According to ML-HSE06 on a learned potential's paths, Al vacancy migration in ordered Al0.25Sc0.75N in #8 (ion charge: 3, path: the easiest) has an E_m of 2.14 eV. According to ML-r2SCAN on a learned potential's paths, migration of the Ga interstitial in AsGa3InN3 in #44 (ion charge: 3, path: the easiest) has an E_m of 0.84 eV.